Machine-learning estimates, not calculations

compound & theory & ideal work of separation (W_sep) [J/m^2] \\
\hline
cubic ScSb (100) deposited on orthorhombic LaRh (010) & ML-predicted r2SCAN+rVV10 & 1.2 \\
trigonal ZrTe2 (0001) deposited on orthorhombic NiSi (001) & ML-predicted r2SCAN+rVV10 & 0.78 \\